Surrogate-model predictions

1. trigonal HfTe<sub>2</sub> (0001)/hcp Os (0001) interface: surrogate r2SCAN+rVV10 work of separation 1.3 J/m²
2. fcc Rh (111)/tetragonal NbTe<sub>4</sub> (110) interface: surrogate r2SCAN+rVV10 work of separation 1.7 J/m²
3. TaN (10-10) [P-6m2]/cubic TaC (100) interface: surrogate r2SCAN+rVV10 work of separation 1.3 J/m²
4. fluorite-type NiSi<sub>2</sub> (111)/MAX-phase Ti<sub>2</sub>AlN (0001) interface: surrogate r2SCAN+rVV10 work of separation 4.1 J/m²